Estimated by a model fitted to DFT

| compound | symmetry | system | functional | complex binding energy for Nb_Hf⁺ + Li_i⁺ → (Nb_Hf–Li_i)²⁺ (> 0 is attractive) [eV] |
|---|---|---|---|---|
| o-HfO2 | Pca21 | Nb_Hf–Li_i center | ML-predicted hybrid DFT (HSE06) | 0.07 |